| compound | symmetry | system | functional | energy to exchange two nearby atoms [eV] |
|---|---|---|---|---|
| Sn₄Pt₃Cu | R3̄m, #166 | one copper and one platinum atom with their lattice sites swapped, charge: 0 | ML-DFT (r2SCAN) | 0.23 |
| Fe₄Rh₄Pd₅ | I4/m, #87 | one rhodium and one palladium atom with their lattice sites swapped, charge: 0 | ML-DFT (r2SCAN) | 0.01 |
| ScGaO₃ | Pnma, #62 | one gallium and one scandium atom with their lattice sites swapped, charge: 0 | ML-DFT (r2SCAN) | 1.33 |
| Sc₉Mo₄O₃ | P6₃/mmc, #194 | one molybdenum and one scandium atom with their lattice sites swapped, charge: 0 | ML-DFT (r2SCAN) | 2.28 |
| SrGe3Sb4 | Pnma | Sb and Ge on each other's sites, charge: 0 | ML-r2SCAN+rVV10 | 0.30 |
| Hf₃CP | Cmcm, #63 | one hafnium and one carbon atom with their lattice sites swapped, charge: 0 | ML-DFT (r2SCAN) | 8.51 |
| Hg₂CdZnS₄ | I4̄2m, #121 | one cadmium and one mercury atom with their lattice sites swapped, charge: 0 | ML-DFT (r2SCAN) | -0.05 |
| MnBe5Zn10S16 | Pnma | Be and S on each other's sites, charge: 0 | ML-r2SCAN+rVV10 | 6.20 |
| Ti₅MnRh₄ | P4/mmm, #123 | one titanium and one rhodium atom with their lattice sites swapped, charge: 0 | ML-DFT (r2SCAN) | 0.87 |
| Sr₄PtIn | C2/c, #15 | one indium and one platinum atom with their lattice sites swapped, charge: 0 | ML-DFT (r2SCAN) | 0.87 |
| MgPt₄Al₃ | Pmma, #51 | one aluminum and one platinum atom with their lattice sites swapped, charge: 0 | ML-DFT (r2SCAN) | 1.81 |
| OsRhAs | Pnma, #62 | one rhodium and one osmium atom with their lattice sites swapped, charge: 0 | ML-DFT (r2SCAN) | 0.29 |